Estimates, from a fitted model

For each compound: ML-estimated bulk modulus [GPa]; ML-estimated coefficient of thermal conductivity [W m⁻¹ K⁻¹]; ML-estimated atomic volume [Å³]
W3O3N2 = 259 18.5 11.17
Nd8DyY4VO22 = 135 2.02 14.90
NaCoH3 = 53 15.4 8.50
Cu(BrO3)2 = 23.2 2.11 14.68
CuH9N3O4Cl2 = 18.5 1.59 10.24
Cs6Zn3Sb2P2 = 18.0 0.63 38.0
As4H4ClNO6 = 25.0 1.42 13.14
PrRhSn3 = 84 15.6 23.4